{"compound": "Tl4V4O11", "space_group": "No. 8", "method": "ML-r²SCAN+U and HSE06", "ion-clamped dielectric constant": 4.83}